Every entry in this file is a machine-learned estimate of what the listed functional would return, not a calculated or measured result. Some random noise has been added.

With estimated HSE06, the interstitial trapping energy for the complex formed when an extra Co atom between lattice sites joins the dopant-decorated vacancy SV in germanium (remark: all defects neutral) is 3.35 eV.
At the estimated r2SCAN level, the segregation energy for one C atom in an interstitial position at the junction of HfGe (FeB type) and Si(110) (remark: an idealized interface) is about -2.50 eV.
The estimated r2SCAN number for the separation energy per unit area (after relaxation, impurity kept on the side that minimizes the energy) of an overlayer of Pb(001) on Si-ended A15-type Mo3Si(110) with C at a coverage of 0.50 ML at the buried interface (remark: not checked against measurements) is about 0.67 J/m2.
Our estimated r2SCAN estimate of the interfacial work of separation for the interface between Os(0001) and C-ended WC(0001) (tungsten carbide structure) containing O impurities at 1.3e15 cm⁻² (remark: not checked against measurements) is 0.5 J/m².
Next is the 1NN complex of the La-on-Al substitution with the Al monovacancy in zinc-blende AlAs, where estimated HSE06 puts the pair stabilization energy (energy saved by combining two neutral defects into a neutral complex) at about 0.88 eV.
Using estimated r2SCAN, we find that the interfacial segregation energy (energy at the preferred interface site, taking the semiconductor interior as zero) for Cl at an interstitial site in the interfacial region of VGe2 (CrSi2 type)/SiGe(001) (remark: an idealized interface) is -3.9 eV.
Property: binding energy; system: diamond containing Mn at an interstitial site and the Se-on-C substitution as nearest neighbours (remark: all defects neutral); estimated HSE06 value: 1.24 eV.
The estimated r2SCAN prediction for the segregation energy (negative when the best interface site is more stable than a site inside the semiconductor) of substitutional Bi on the Si site at an interface site in the CoSi/Si(110) stack (remark: an idealized interface) is -1.00 eV.
Estimated HSE06 defect binding energy (pair and separate parts all uncharged, positive means bound) for a pair of adjacent defects in zinc-blende ZnSe comprising P substituting for Se and Br on the Se sublattice: 2.4 eV.
In estimated HSE06, the neutral-pair binding energy (positive when the pair is more stable than its separate neutral parts) associated with a complex of interstitial Fe and As substituting for S at nearest-neighbour separation in bulk 2H-MoS2 is 1.34 eV.
The table lists the estimated r2SCAN interface segregation energy (lowest-energy interface site minus semiconductor bulk site) for B at an interstitial site at the buried interface of Eu (bcc)-covered Ge(001) (remark: an idealized interface) as -3.9 eV.
